These calculated values have been blurred a little, so none is exact

Hf0.5Zr0.5O2 in hafnia's polar orthorhombic form, with Hf and Zr in alternate (001) planes, substitutional Ti on the Hf sublattice by approximate HSE06 -> -1/-2 charge-state transition energy above the VBM 4.81 eV
4H-SiC, Ge on Si's site next to Ti on Si's site by approximate HSE06 -> pair binding energy (Ge_Si(0) + Ti_Si(0) → Ge_Si–Ti_Si(0)) -0.33 eV
sapphire (Al2O3), missing aluminum atom paired with a missing oxygen atom by approximate HSE06 (remark: v_Al–v_O(+3) can rearrange into a lower defect; the host may rearrange around v_Al–v_O(+3); the host may rearrange around v_Al–v_O(+2)) -> E_C − ε(+3/+2) 8.09 eV
HfO2 (space group Pca21), V_O vacancy beside a F atom occupying an O site by approximate HSE06 -> complex binding energy for total charge +3 -0.43 eV